Every entry in this file is a machine-learned estimate of what the listed functional would return, not a calculated or measured result. Some random noise has been added.

Turning to one Se atom in place of a host Ge atom placed at the Eu-on-Ge(001) interface (remark: an idealized interface), the ML-predicted r2SCAN segregation energy (minimum dopant energy over interface sites minus its energy within the semiconductor) amounts to -3.87 eV.
Modelling an interface between amorphous SrO and SiGe(001) containing interstitial F (remark: an idealized interface; a learned potential made the glass) with ML-predicted r2SCAN, one finds that the segregation energy per atom (most stable interface position minus a position inside the semiconductor) is -2.13 eV.
Note that the ML-predicted r2SCAN interfacial dopant segregation energy for the Nb (bcc)/Si(110) heterointerface hosting Mg occupying one Si site (remark: an idealized interface) is -2.7 eV.
Modelling an extra Cr atom between lattice sites at the interface of CoSi2 on SiGe(110) (remark: an idealized interface) with ML-predicted r2SCAN, one finds that the interfacial segregation energy (energy at the preferred interface site, taking the semiconductor interior as zero) is -3.25 eV.
For the Mn interstitial sitting between the Sn film and the Si(110) surface (remark: an idealized interface), ML-predicted r2SCAN gives the segregation energy (energy change on moving the dopant from inside the semiconductor to its most stable interface site) as -1.7 eV.
The interface segregation energy (referenced to the dopant inside the semiconductor, negative if the best interface site attracts it) for one H atom in an interstitial position sitting between the BaGe (relaxed from COD 2311050) film and the Si(111) surface (remark: an idealized interface), according to ML-predicted r2SCAN, is -1.53 eV.
Density functional theory with ML-predicted r2SCAN puts the segregation energy for an interstitial Al atom placed at the amorphous B0.9Hf0.1O1.55-on-Si(001) interface (remark: an idealized interface; a learned potential made the glass) at -1.47 eV.
If you need the best-site segregation energy for an extra C atom between lattice sites at the interface of Si(001) with an overlayer of amorphous SiO1.22N0.52 (remark: an idealized interface; a learned potential made the glass), ML-predicted r2SCAN gives about -1.3 eV.
The predicted segregation energy (negative when the best interface site is more stable than a site inside the semiconductor) for interstitial Zn at the interface of WSi2 (MoSi2 type) on Si(001) (remark: an idealized interface), using ML-predicted r2SCAN, is -1.92 eV.
The table lists the ML-predicted r2SCAN segregation energy (minimum dopant energy over interface sites minus its energy within the semiconductor) for Fe at an interstitial site at the interface between Pd5In3 and Si(111) (remark: an idealized interface) as -1.56 eV.
Entry for an extra Ti atom between lattice sites in the interfacial region of Ta3Sn (relaxed from COD 4123983)/Si(110) (remark: an idealized interface): ML-predicted r2SCAN segregation energy per dopant atom = -2.45 eV.
